formula & method & remark & barrier height Φ$_{Bn}$ [eV] \\
\hline
Os (0001)/1L MoSi$_2$N$_4$ contact & ML-r2SCAN+rVV10 with HSE06 band edges & this method failed a lab check & 0.99 \\